# Estimates from a network trained on simulations for known or invented materials (not calculations)

Ru with S in solid solution (450 K) by ML-DFT (r2SCAN) → Gibbs energy of GB segregation -1.70 eV
La2Rh3AuSn4 (P-4m2) by ML-DFT (r2SCAN) → compression modulus 111 GPa